ML estimates for real and hypothetical materials

* TiZrRu2Sb2 (Pm): ML-r2SCAN CBM effective mass 0.84 m0
* C1 O5 Sr3 (No. 140): ML-r2SCAN CBM effective mass 0.80 m0
* Ge1 Mg3 O10 W3 (No. 6): ML-r2SCAN CBM effective mass 2.36 m0
* O7 Pt1 Y4 (No. 12): ML-r2SCAN CBM effective mass 0.58 m0
* AlSbI6 (C2/m): ML-r2SCAN+rVV10 CBM effective mass 0.86 m0
* Gd2MgCrO6 (P-1): ML-r2SCAN+U CBM effective mass 4.4 m0
* Ca1 K4 O16 Sc4 Zn7 (No. 8): ML-HSE06 with spin-orbit coupling where it matters, over all directions CBM effective mass 0.46 m0
* CaC4O4 (calcium squarate) (No. 141): ML-r2SCAN CBM effective mass 2.67 m0
* CaYAl3O7 (Cmm2): ML-r2SCAN CBM effective mass 0.48 m0
* Al1 N4 Na1 Ti2 (No. 1): ML-r2SCAN CBM effective mass 1.37 m0
* Ag1 As1 F7 (No. 74): ML-r2SCAN CBM effective mass 3.5 m0
* NbF4 (C2/m): ML-r2SCAN+U+rVV10 CBM effective mass 3.2 m0